Output of a DFT surrogate for materials that may not exist (not first-principles results)

We ran ML-DFT-r2SCAN on Mg2YAlS5 (Cmc21) and found that its bulk modulus B is 57 GPa.
When the (110) surface of ZrNiNb4 (F-43m) is calculated with ML-RPBE, the E_ads(H) from RPBE is -0.88 eV.